{"formula": "GaN–InₓGa₁₋ₓN (x = 0.375) heterointerface (substrate: GaN(0001))", "xc": "ML-HSE06 + SOC", "remark": "this method failed a lab check", "band offset VBM(GaN) − VBM(In₀.₃₇₅Ga₀.₆₂₅N) [eV]": -0.4}
{"formula": "RbNiLiSiTe₄", "sg": "I-4, tetragonal", "xc": "ML-r²SCAN", "estimated bandgap energy [eV]": 0.7}
{"formula": "ScZn₃Ge₂", "sg": "P-6m2, hexagonal", "xc": "ML-r²SCAN", "E_f [eV per atom]": -0.2}
{"formula": "CoCaKH₆", "sg": "P-42c, tetragonal", "xc": "ML-r²SCAN", "effective mass of holes [m₀]": 48}
{"formula": "V4AlC2S", "sg": "P-6m2", "case": "(11-24) surface", "xc": "ML-r²SCAN", "surface energy [J/m²]": 1.9}
{"formula": "InAg₆Sr₂", "sg": "P-3m1, trigonal", "xc": "ML-r²SCAN", "unscreened plasma frequency [eV]": 4.5}
{"formula": "ZnLi₂GeS₄", "sg": "I-4, tetragonal", "case": "Cr_Zn", "xc": "ML-DD-RSH-CAM", "remark": "further charges may be stable", "(+/0) level relative to the valence band maximum [eV]": 1.6}
{"formula": "ScAg₃Y₂S₆", "sg": "C2/m, monoclinic", "case": "(20-1) surface", "xc": "an ML model of the study of adsorption in HSE06 (starting from r2SCAN's structures)", "E_ads of NH₃ (HSE06) [eV]": -1.0}
{"formula": "Y₃Ca₃P₈", "sg": "P-42₁m, tetragonal", "case": "(102) surface", "xc": "ML-r2SCAN+rVV10", "surface energy [J/m²]": 1.0}
{"formula": "AlP₁₋ₓSbₓ (x = 0.875)–AlAs₁₋ₓSbₓ (x = 0.75) heterointerface (substrate: Si₀.₅Ge₀.₅(001))", "xc": "ML-HSE06 + SOC", "remark": "this method failed a lab check", "band offset VBM(AlP₀.₁₂₅Sb₀.₈₇₅) − VBM(AlAs₀.₂₅Sb₀.₇₅) [eV]": 0.1}
{"formula": "MgGeTe₂", "sg": "R-3m, rhombohedral", "case": "Al_Mg, optimal growth conditions for forming the defect", "xc": "ML-r2SCAN+rVV10 with HSE06 band edges", "remark": "further charges may be stable", "E_form (E_F at midgap) [eV]": 0.5}
{"formula": "RuW₂C₃", "sg": "P6₃/mmc, hexagonal", "case": "(10-11) surface", "xc": "ML-r²SCAN", "surface energy [J/m²]": 3.5}